Neural-network predictions for possibly hypothetical materials:

trigonal Au3 Bi1 F12 (No. 156) was studied in ML-DFT (r2SCAN) (remark: without LO-TO splitting), where its highest-frequency Γ mode without LO–TO splitting equals 638 cm^-1.
Interstitial Zn in SrCdGe10O22 (P41) was studied in an ML model of the study of a defect (r2SCAN, against HSE06's band edges, with one trapped carrier's self-interaction removed) (remark: further charges may be stable), where its defect formation energy at mid-gap under the most favorable growth conditions equals -0.70 eV.
Within ML-r2SCAN+rVV10, monoclinic Al2 Ba2 P4 Sr1 (No. 15) (at 300 K) is found to have an isotopically pure κ_ph of 2.63 W/m·K.
Within ML-HSE06 + spin-orbit coupling, an AlSb/AlxGa1−xSb (x = 0.0625) heterostructure, pseudomorphic on InP(001) (remark: this method failed a lab check) is found to have a conduction band step from the first layer to the second layer of 0.05 eV.
Within ML-r2SCAN with HSE06 band edges, a Rh2P contact to 4H-SiC (000-1) (remark: this method failed a lab check) is found to have a Schottky barrier to the conduction band of 1.12 eV.
P-4m2 InGaSb2(100) [zincblende (110)] on I4/mmm Na2HgO2(001), fit 2 was studied in ML-r2SCAN+rVV10 with HSE06 band edges, where its valence band step from the substrate to the film equals 0.75 eV.
A dilute Sn solute in Pd (Fm-3m) was studied in ML-DFT (r2SCAN), where its enthalpy of solution from the pure element equals -2.04 eV.
Si0.46875Ge0.53125/Hg0.0625Mg0.9375S on Hg0.3125Mg0.6875S(001) was studied in ML-HSE06 + spin-orbit coupling (remark: this method failed a lab check), where its conduction band step from the first layer to the second layer equals 0.31 eV.
BaGd6Pd6Au6 (C2/m) was studied in ML-DFT (r2SCAN), where its plasma frequency ω_p equals 2.93 eV.
Within ML-r2SCAN+D3, amorphous Te63Se27Ge7Si3 (remark: a learned potential made the glass) is found to have a ΔE_f of 0.04 eV/atom.
Within ML-hybrid DFT (HSE06), the rhombohedral As1 Ba1 Ca2 O8 P1 (01-12) surface (No. 148) (from the bulk band edges) is found to have an ionization potential of 6.65 eV.
amorphous Al2O3-Ta2O5-La2O3-SiO2 (molar ratio 44.9:30.8:11.2:13.1) was studied in an ML model of a learned potential, where its mass per unit volume equals 5.26 g cm⁻³.
a GaSb/InxAl1−xP (x = 0.75) heterostructure, pseudomorphic on GaSb(001) was studied in ML-HSE06 + spin-orbit coupling (remark: this method failed a lab check), where its valence band step from the second layer to the first layer equals 0.85 eV.
Al6In5Ga9N20 (P42/mnm) was studied in ML-B3LYP, where its static dielectric constant κ equals 10.1.
monoclinic Fe1 Ga1 Ge1 Mg1 O6 (No. 8) was studied in ML-r2SCAN+U+rVV10, where its incompressibility equals 176 GPa.
Within ML-DFT (r2SCAN), a dilute Fe solute in Ca (Im-3m) is found to have an enthalpy of solution from the pure element of 1.30 eV.
Within ML-DFT (r2SCAN), amorphous Co84Zr9B7 (remark: a learned potential made the glass) is found to have an energy of formation of 0.02 eV/atom.
Within ML-DFT (r2SCAN), a V3Sb contact to Ge (111) is found to have an interfacial energy of 0.88 J m⁻².
Sc vacancy in ScAsO4 (I41/amd) (in the growth that favours it most) was studied in ML-r2SCAN with HSE06 band edges (remark: further charges may be stable), where its E_form (E_F at midgap) equals 3.48 eV.
Within ML-hybrid DFT (HSE06), Va_Ag in orthorhombic Ag2 S2 Se2 Sn1 Zn1 (No. 42) (remark: further charges may be stable) is found to have an acceptor ionization energy (0/-1) of 0.05 eV.
the orthorhombic La2 N3 Ru1 (013) surface (No. 71) was studied in ML-DFT (r2SCAN), where its work function equals 3.19 eV.
a ScP contact to α-Ga2O3 (0001) was studied in ML-r2SCAN with HSE06 band edges (remark: this method failed a lab check), where its Schottky barrier to the conduction band equals 0.36 eV.
Within ML-DFT (r2SCAN), a-SiO2/a-HfO2 (oxide layer: 50% Sn + 50% W, 10.9×10¹⁴ cations/cm²) (remark: a learned potential made the glass; this method failed a lab check; the HfO2 is largely crystalline) is found to have a V_t shift of -0.218 V.
Within ML-DFT (r2SCAN), the trigonal O2 Pb1 S2 Sr1 Zn2 (11-20) surface (No. 156) is found to have an ionization potential of 5.10 eV.